Properties predicted by machine learning for real and hypothetical materials (not simulated directly)

ML-r²SCAN gives V16ZnIn3Ir6 in Pmmm a plasma energy of 2.20 eV.